Machine-learning estimates, not calculations

| Crystal | Method | Remark | Ideal work of separation [J/m^2] |
|---|---|---|---|
| Pm-3m ScAl3(110) on I4/mmm Pt2Si(112) | ML-predicted r²SCAN+rVV10 | - | 3.4 |
| I41/amd ZrSiO4(100) on P-3m1 TiS2(0001) | ML-predicted r²SCAN+rVV10 | - | 0.31 |
| fcc Rh(100) covered by cubic LaCd(111) | ML-predicted r²SCAN+rVV10 | - | 3.77 |
| cubic K2SnCl6(110) covered by pyrochlore Bi2Ru2O7(110) | ML-predicted r²SCAN+rVV10 | this method failed a lab check: work of separation | 0.74 |
| Cmcm La3TaO7(110) on I4/mmm Ba2HfS4(110) | ML-predicted r²SCAN+rVV10 | - | 0.92 |
| I4/mmm BaO2(001) on I-4 Cu2ZnGeTe4(001) | ML-predicted r²SCAN+rVV10 | - | 0.67 |
| tetragonal CuGaS2(110) covered by cubic ThN(100) | ML-predicted r²SCAN+rVV10 | this method failed a lab check: work of separation | 1.76 |
| cubic CsAu(110) covered by cubic ScAl3(100) | ML-predicted r²SCAN+rVV10 | this method failed a lab check: work of separation | 1.34 |
| cubic NaF(100) covered by Chevrel-phase Mo3Te4(10-11) | ML-predicted r²SCAN+rVV10 | this method failed a lab check: work of separation | 0.32 |
| orthorhombic BaPbO3(001) covered by hexagonal Ta2AlC(0001) | ML-predicted r²SCAN+rVV10 | this method failed a lab check: work of separation | 5.27 |
| monoclinic MoO2(100) covered by cubic Ir(100) | ML-predicted r²SCAN+rVV10 | - | 2.24 |
| trigonal Ti2O(01-11) covered by tetragonal Pd4S(100) | ML-predicted r²SCAN+rVV10 | - | 3.88 |
| SiC(110) [F-43m] covered by monoclinic CuAl(11-2) | ML-predicted r²SCAN+rVV10 | this method failed a lab check: work of separation | 2.81 |
| P63/mmc Hf2S(0001) on Im-3m Cs(111) | ML-predicted r²SCAN+rVV10 | - | 1.34 |
| I4/mcm Cr5B3(101) on Fm-3m Rh(110) | ML-predicted r²SCAN+rVV10 | - | 5.66 |
| P6/mmm LaCu2(10-11) on C2/m TaAs2(20-1) | ML-predicted r²SCAN+rVV10 | - | 2.47 |
| cubic RuAl(100) covered by cubic Ir(100) | ML-predicted r²SCAN+rVV10 | - | 5.65 |
| orthorhombic Gd3GaO6(110) covered by trigonal HfTe2(0001) | ML-predicted r²SCAN+rVV10 | this method failed a lab check: work of separation | 0.42 |
| R-3m CuRhO2(10-14) on I-42m Cu2CdSnTe4(101) | ML-predicted r²SCAN+rVV10 | - | 1.24 |
| I-43d Sc4C3(110) on Pm-3m K3OI(110) | ML-predicted r²SCAN+rVV10 | - | 1.21 |
| TiB(101) (FeB structure) with a Ti(0001) overlayer | ML-predicted r²SCAN+rVV10 | this method has passed no lab check, and failed one on pairs that react | 5.16 |
| Pm-3m ScAl3(110) on P63/mmc Ru(0001) | ML-predicted r²SCAN+rVV10 | - | 3.85 |
| orthorhombic SrHfO3(101) covered by cubic HfRu(100) | ML-predicted r²SCAN+rVV10 | this method failed a lab check: work of separation | 1.97 |
| KBr(001) (rock salt structure) with a Sr(001) overlayer | ML-predicted r²SCAN+rVV10 | this method failed a lab check: a work of adhesion's change between two substrates | 0.29 |